Output of a DFT surrogate for real and hypothetical materials:

orthorhombic Mg<sub>5</sub>Sb<sub>2</sub>Pd<sub>12</sub>Pt (Cmmm, orthorhombic), (221) face by ML-DFT-r2SCAN -> surface energy 1.25 J/m²
orthorhombic Bi<sub>2</sub>TeO<sub>6</sub>(010) deposited on cubic GeTe(110), lattice match 2 by ML-r²SCAN+rVV10 with HSE06 band edges -> valence offset (film less substrate) -2.85 eV